Surrogate-model predictions

Calculations on a vanadium dihydride (111)/Ba4Ta2O9(0001) stack with ML-predicted r2SCAN+rVV10 (remark: this method failed a lab check: work of separation) yield an interfacial work of separation of 0.35 J/m².
Calculations on a trinickel silicide (111)/barium fluoride (110) stack with ML-predicted r2SCAN+rVV10 (remark: this method failed a lab check: work of separation) yield an interfacial work of separation of 0.47 J/m².